A fitted model's guesses (not simulated directly).

crystal; space group; case; theory; result
MnGeO₃; P2₁/c; Mnᵢ migration, ion charge: 2, path: the easiest; ML-r2SCAN+U on a learned potential's paths; migration barrier 1.37 eV
Sc2Mn3CrB8; Pmm2; -; ML-r2SCAN meta-GGA; shear modulus 187 GPa
monolayer PtS2 on Ta(100); -; -; ML-r2SCAN+rVV10; unrelaxed work of separation 6.50 J/m²
ZnI₂; P4₂/mnm; -; an ML model of an optimally tuned hybrid with spin-orbit coupling; estimated band gap 3.86 eV